ML-r2SCAN+U gives NiSn₃Pd₂F₁₂ in C2/c a K of 26 GPa.
ML-DFT-r2SCAN gives V3Mo3As2S in Pmna a K of 185 GPa.
ML-DFT-r2SCAN gives K4Mg3H10 in I4/mmm a K of 28 GPa.
ML-DFT-r2SCAN predicts that Pb₅HfTi₄O₁₅ in Cmm2 has a K of 74 GPa.